Machine-learning estimates, not calculations

ML-predicted r2SCAN+rVV10 run on R-3m PtCoO2(0001)/Pm-3m TlBr(110) junction (remark: this method failed a lab check: work of separation) finished: ideal work of separation (W_sep) = 1.96 J m⁻²
ML-predicted r2SCAN+rVV10 run on Pm-3m CsPbCl3(100) on I4mm Pb2ZrTiO6(110) [perovskite (100)] finished: ideal work of separation (W_sep) = 1.11 J m⁻²
ML-predicted r2SCAN+rVV10 run on RuAl(110) on Ti-ended Ti2AlN(0001) (211 MAX structure) (remark: this method has passed no lab check, and failed one on pairs that react) finished: separation work = 5.39 J m⁻²
ML-predicted r2SCAN+rVV10 run on I4/mmm TiGa3(001) on I4/mcm Fe2B(001) finished: ideal work of separation (W_sep) = 4.38 J m⁻²
ML-predicted r2SCAN+rVV10 run on P21/m NbSe3(10-1)/Im-3m V(110) junction finished: ideal work of separation (W_sep) = 2.56 J m⁻²
ML-predicted r2SCAN+rVV10 run on Fm-3m Au(100) on I-42d AgAlTe2(101) (remark: this method failed a lab check: work of separation) finished: ideal work of separation (W_sep) = 1.25 J m⁻²
ML-predicted r2SCAN+rVV10 run on Cu3Au(111) on top of BaSO4(100) (baryte structure) (remark: this method failed a lab check: a work of adhesion's change between two substrates) finished: separation work = 0.51 J m⁻²
ML-predicted r2SCAN+rVV10 run on Fm-3m Ac(110) on R-3 Mo3Te4(01-12) finished: ideal work of separation (W_sep) = 1.72 J m⁻²
ML-predicted r2SCAN+rVV10 run on Pa-3 PdAs2(110)/Fm-3m NaBr(100) junction (remark: this method failed a lab check: work of separation) finished: ideal work of separation (W_sep) = 0.3 J m⁻²
ML-predicted r2SCAN+rVV10 run on P213 RuSi(110)/P4/nmm LaCuOS(102) junction finished: ideal work of separation (W_sep) = 1.41 J m⁻²
ML-predicted r2SCAN+rVV10 run on Imma Zn2SnO4(001) [spinel (100)]/Pnma BaCeO3(010) junction finished: ideal work of separation (W_sep) = 1.85 J m⁻²
ML-predicted r2SCAN+rVV10 run on C2/m NbTe2(20-1)/P63/mmc Be(0001) junction finished: ideal work of separation (W_sep) = 0.48 J m⁻²